# Predictions of a model fitted to DFT for known or invented materials (not calculations)

With ML-r²SCAN+rVV10 and r²SCAN, we obtain for AgCdInSe<sub>3</sub> (Cm, no. 8) a largest ω<sub>LO</sub> among the polar modes of 231 cm-1.
Calculations on AgScS<sub>2</sub> (C2/m, no. 12) with ML-r²SCAN yield a largest ω<sub>LO</sub> among the polar modes of 380 cm-1.
Calculations on BaLaAuSSe2 (Cmcm) with ML-r²SCAN+rVV10 and r²SCAN yield a largest ω<sub>LO</sub> among the polar modes of 254 cm-1.
Calculations on RaAl(BO3)F2 (P-62c) with ML-r²SCAN yield a largest ω<sub>LO</sub> among the polar modes of 1364 cm-1.
With ML-r²SCAN and r²SCAN+rVV10, we obtain for NH<sub>4</sub>Mg<sub>2</sub>(YO<sub>3</sub>)F<sub>2</sub> (P-1, no. 2) a largest ω<sub>LO</sub> among the polar modes of 3768 cm-1.
With ML-r²SCAN, we obtain for Ag<sub>3</sub>TiCl<sub>7</sub> (P2/m, no. 10) a largest ω<sub>LO</sub> among the polar modes of 358 cm-1.
Calculations on NaInRh<sub>4</sub>O<sub>8</sub> (F-43m, no. 216) with ML-r²SCAN yield a largest ω<sub>LO</sub> among the polar modes of 625 cm-1.
Calculations on LiIn2Al3S8 (R3m) with ML-r²SCAN+rVV10 and PBEsol+U yield a largest ω<sub>LO</sub> among the polar modes of 482 cm-1.
With ML-r²SCAN and r²SCAN+rVV10, we obtain for Ba9YLuSn2S16 (P212121) a largest ω<sub>LO</sub> among the polar modes of 370 cm-1.
With ML-r²SCAN+rVV10 and r²SCAN, we obtain for PoMoS<sub>4</sub> (Cmm2, no. 35) a largest ω<sub>LO</sub> among the polar modes of 423 cm-1.
Calculations on VMnGe (F-43m, no. 216) with ML-r²SCAN yield a largest ω<sub>LO</sub> among the polar modes of 323 cm-1.
With ML-r²SCAN+U and HSE06, we obtain for SrMg<sub>3</sub>Mn<sub>2</sub>O<sub>8</sub> (P4mm, no. 99) a largest ω<sub>LO</sub> among the polar modes of 788 cm-1.
Calculations on NaAc<sub>3</sub>Co<sub>2</sub>O<sub>9</sub> (Aea2, no. 41) with ML-r²SCAN+U and HSE06 yield a largest ω<sub>LO</sub> among the polar modes of 725 cm-1.
With ML-r²SCAN and r²SCAN+rVV10, we obtain for InLuAs<sub>2</sub>S<sub>8</sub> (P222, no. 16) a largest ω<sub>LO</sub> among the polar modes of 456 cm-1.
Calculations on AgSH (C2/c, no. 15) with ML-r²SCAN+rVV10 and r²SCAN yield a largest ω<sub>LO</sub> among the polar modes of 2689 cm-1.
Calculations on Rb<sub>2</sub>Tb<sub>6</sub>N<sub>2</sub>Te<sub>7</sub> (C2/m, no. 12) with ML-r²SCAN+rVV10 and r²SCAN yield a largest ω<sub>LO</sub> among the polar modes of 566 cm-1.
With ML-r²SCAN+rVV10 and HSE06, we obtain for InMoTe<sub>3</sub>F (P3m1, no. 156) a largest ω<sub>LO</sub> among the polar modes of 376 cm-1.
With ML-r²SCAN, we obtain for MgCa<sub>2</sub>Se<sub>3</sub> (Cmc2<sub>1</sub>, no. 36) a largest ω<sub>LO</sub> among the polar modes of 334 cm-1.
Calculations on Ca2ZnSi2O7 (P21/c) with ML-r²SCAN yield a largest ω<sub>LO</sub> among the polar modes of 1085 cm-1.
With ML-r²SCAN, we obtain for Sr2YRuO6 (P21) a largest ω<sub>LO</sub> among the polar modes of 731 cm-1.
Calculations on Ca<sub>4</sub>Sb<sub>2</sub>Se (I-42d, no. 122) with ML-r²SCAN+rVV10 and r²SCAN yield a largest ω<sub>LO</sub> among the polar modes of 234 cm-1.
With ML-r²SCAN+rVV10 and r²SCAN, we obtain for GeS$_{3}$SeZr (Cmc2$_{1}$) a largest ω<sub>LO</sub> among the polar modes of 442 cm-1.
With ML-r²SCAN, we obtain for C<sub>15</sub>H<sub>15</sub>NO (P2<sub>1</sub>, no. 4) a largest ω<sub>LO</sub> among the polar modes of 3358 cm-1.
Calculations on CaMnP2Se6 (R3) with ML-r²SCAN+rVV10 and r²SCAN yield a largest ω<sub>LO</sub> among the polar modes of 468 cm-1.
Calculations on K2Te4O9 (P21/c) with ML-r²SCAN yield a largest ω<sub>LO</sub> among the polar modes of 797 cm-1.
Calculations on Cs2RbPO4 (Imm2) with ML-r²SCAN yield a largest ω<sub>LO</sub> among the polar modes of 1030 cm-1.
Calculations on CaMgCd<sub>2</sub>Se<sub>6</sub> (R3, no. 146) with ML-r²SCAN+rVV10 and r²SCAN yield a largest ω<sub>LO</sub> among the polar modes of 273 cm-1.
With ML-r²SCAN and r²SCAN+rVV10, we obtain for LiHoTe2 (R-3m) a largest ω<sub>LO</sub> among the polar modes of 251 cm-1.
Calculations on Rb<sub>2</sub>YSbS<sub>4</sub> (R-3m, no. 166) with ML-r²SCAN+rVV10 and r²SCAN yield a largest ω<sub>LO</sub> among the polar modes of 301 cm-1.
With ML-r²SCAN+U and HSE06, we obtain for Ca<sub>2</sub>NiTeO<sub>6</sub> (I4/m, no. 87) a largest ω<sub>LO</sub> among the polar modes of 758 cm-1.
Calculations on BeAl<sub>10</sub>O<sub>16</sub> (R3m, no. 160) with ML-r²SCAN yield a largest ω<sub>LO</sub> among the polar modes of 991 cm-1.
With ML-r²SCAN, we obtain for CaP<sub>2</sub>O<sub>6</sub> (C2/c, no. 15) a largest ω<sub>LO</sub> among the polar modes of 1336 cm-1.